Machine-learning estimates, not calculations

ML-estimated r2SCAN+rVV10 run on film of orthorhombic NiB(010) on hexagonal VB2(10-12) finished: W_sep = 4.08 J/m2